Machine-learning estimates, not calculations

[ML-predicted r2SCAN+rVV10] CsCl-type YbIn(110) deposited on cubic SrS(100) (remark: this method failed a lab check: work of separation): work of separation = 0.79 J/m²
[ML-predicted r2SCAN+rVV10] bcc W(110) deposited on rhombohedral Sb2TeSe2(0001) (remark: this method failed a lab check: work of separation): work of separation = 2.27 J/m²
[ML-predicted r2SCAN+rVV10] orthorhombic K2Se3(110) deposited on hexagonal BN(0001): work of separation = 0.22 J/m²
[ML-predicted r2SCAN+rVV10] tetragonal TaO2(100) deposited on hexagonal Li3As(10-10) (remark: this method failed a lab check: work of separation): work of separation = 0.6 J/m²
[ML-predicted r2SCAN+rVV10] tetragonal Ba2CaWO6(112) deposited on rhombohedral KErS2(10-14): work of separation = 0.81 J/m²
[ML-predicted r2SCAN+rVV10] Fm-3m Li3Sb(111) on F-43m CdTe(111)B: work of separation = 0.99 J/m²
[ML-predicted r2SCAN+rVV10] cubic SrTl(110) deposited on cubic Fe(110): work of separation = 2.39 J/m²
[ML-predicted r2SCAN+rVV10] cubic YbHg(110) deposited on monoclinic Ta2Te3(20-1): work of separation = 1.27 J/m²
[ML-predicted r2SCAN+rVV10] tetragonal NbP(001) deposited on cubic ScAl3(110): work of separation = 3.43 J/m²
[ML-predicted r2SCAN+rVV10] Pmn21 Cu2MgSiS4(010) on P-3m1 Mg3Nb6O11(10-10): work of separation = 1.1 J/m²
[ML-predicted r2SCAN+rVV10] monoclinic Co2Al9(001) deposited on tetragonal CuAu(001): work of separation = 3.42 J/m²
[ML-predicted r2SCAN+rVV10] rhombohedral LaCuO3(11-20) deposited on cubic SrTiO3(110) (remark: this method failed a lab check: work of separation): work of separation = 2.98 J/m²